Estimates, from a fitted model

For each compound: ML-estimated band gap energy [eV]; ML-estimated Debye temperature [K]
Ba2EuTaO6 = 3.8 359
Ba$_{3}$SiB$_{10}$I$_{2}$O$_{19}$ = 5.3 384
Fe$_{2}$BNb$_{0.5}$Ta$_{2.5}$O$_{12}$ (P6$_{3}$/m) = 2.5 437
Cu$_{7}$GeIO$_{5}$ = 1.9 239
Ge$_{0.92}$Al$_{0.08}$ = 0.73 329
zinc cobalt gallium telluride Zn$_{2.85}$Co$_{0.15}$Ga$_{2}$Te$_{6}$ (C2) = 1.6 211
potassium chromium selenide KCr$_{5}$Se$_{8}$ = 0.73 254
Al$_{7}$O$_{5}$F$_{11}$ = 10.2 757
strontium cadmium sulfide SrCdS$_{2}$ = 2.8 273
Zn2TeS = 2.5 269
indium copper selenide In$_{1.65}$Cu$_{0.38}$Se$_{2.62}$ = 1.1 199
strontium indium terbium telluride Sr$_{2}$InTbTe$_{5}$ = 1.4 179
CsPb$_{2}$Cl$_{3.03}$Br$_{1.97}$ (I4/mcm) = 4.1 125
Mo$_{3}$Rb$_{2}$As$_{4}$O$_{20}$ = 2.9 341
LaCuNO = 1.4 367
Bi$_{2}$Ho$_{2}$Br$_{2}$O$_{5}$ = 2.9 244